ML estimates for real and hypothetical materials (not calculations):

When a-Si20.3Hf10.2Y3.4O66.1 is calculated with ML-r2SCAN+rVV10 (remark: a learned potential made the glass), the Young's modulus is 83 GPa. We ran ML-HSE06 on FrRb3SiH4 (space group P-3m1) and found that its predicted band gap is 1.1 eV.